{"formula": "monolayer phosphorene on Cu3Au(111)", "xc": "ML-r2SCAN+rVV10", "work of adhesion W_adh for rigid separation [J/m^2]": 1.2}
{"formula": "As(0001)/ML ZrS2 contact", "xc": "ML-r2SCAN+rVV10", "work of adhesion W_adh for rigid separation [J/m^2]": 0.3}
{"formula": "ZrN(100)/ML MoTe2 contact", "xc": "ML-r2SCAN+rVV10", "work of adhesion W_adh for rigid separation [J/m^2]": 1.2}
{"formula": "IrO2(110)/ML arsenene contact", "xc": "ML-r2SCAN+rVV10", "work of adhesion W_adh for rigid separation [J/m^2]": 2.1}
{"formula": "monolayer WSi2N4 on In(101)", "xc": "ML-r2SCAN+rVV10", "work of adhesion W_adh for rigid separation [J/m^2]": 0.3}
{"formula": "Td-WTe2/ML WSi2N4 contact", "xc": "ML-r2SCAN+rVV10", "work of adhesion W_adh for rigid separation [J/m^2]": 0.3}
{"formula": "monolayer WSSe (S side down) on ZrC(100)", "xc": "ML-r2SCAN+rVV10", "work of adhesion W_adh for rigid separation [J/m^2]": 0.5}
{"formula": "Ti(11-20)/ML α-In2Se3 (octahedral In down) contact", "xc": "ML-r2SCAN+rVV10", "work of adhesion W_adh for rigid separation [J/m^2]": 6.6}
{"formula": "Tl(0001)/ML GaS contact", "xc": "ML-r2SCAN+rVV10", "work of adhesion W_adh for rigid separation [J/m^2]": 0.3}
{"formula": "monolayer SnS on W(110)", "xc": "ML-r2SCAN+rVV10", "work of adhesion W_adh for rigid separation [J/m^2]": 3.8}
{"formula": "TiS2/ML MoSSe (S side down) contact", "xc": "ML-r2SCAN+rVV10", "work of adhesion W_adh for rigid separation [J/m^2]": 0.3}
{"formula": "As(01-12)/ML SnSe contact", "xc": "ML-r2SCAN+rVV10", "work of adhesion W_adh for rigid separation [J/m^2]": 0.4}
{"formula": "NbC(100)/ML GaTe contact", "xc": "ML-r2SCAN+rVV10", "work of adhesion W_adh for rigid separation [J/m^2]": 0.5}
{"formula": "NbS2/ML WS2 contact", "xc": "ML-r2SCAN+rVV10", "work of adhesion W_adh for rigid separation [J/m^2]": 0.3}
{"formula": "Bi(0001)/ML HfS2 contact", "xc": "ML-r2SCAN+rVV10", "work of adhesion W_adh for rigid separation [J/m^2]": 0.3}
{"formula": "Cr(110)/ML TiS3 contact", "xc": "ML-r2SCAN+rVV10", "work of adhesion W_adh for rigid separation [J/m^2]": 5.5}
{"formula": "AuAl2(111)/ML MoS2 contact", "xc": "ML-r2SCAN+rVV10", "work of adhesion W_adh for rigid separation [J/m^2]": 0.7}
{"formula": "NiSi2(111)/ML TiS3 contact", "xc": "ML-r2SCAN+rVV10", "work of adhesion W_adh for rigid separation [J/m^2]": 0.6}
{"formula": "Os(10-10)/ML PdS2 contact", "xc": "ML-r2SCAN+rVV10", "work of adhesion W_adh for rigid separation [J/m^2]": 4.2}
{"formula": "NiAl(110)/ML WSSe (Se side down) contact", "xc": "ML-r2SCAN+rVV10", "work of adhesion W_adh for rigid separation [J/m^2]": 0.5}
{"formula": "ZrSiTe/ML BiOBr contact", "xc": "ML-r2SCAN+rVV10", "work of adhesion W_adh for rigid separation [J/m^2]": 0.2}
{"formula": "monolayer α-In2Se3 (tetrahedral In down) on TiS2", "xc": "ML-r2SCAN+rVV10", "work of adhesion W_adh for rigid separation [J/m^2]": 0.2}
{"formula": "monolayer GaS on Al(100)", "xc": "ML-r2SCAN+rVV10", "work of adhesion W_adh for rigid separation [J/m^2]": 0.3}
{"formula": "Zr(0001)/ML GaSe contact", "xc": "ML-r2SCAN+rVV10", "work of adhesion W_adh for rigid separation [J/m^2]": 4.6}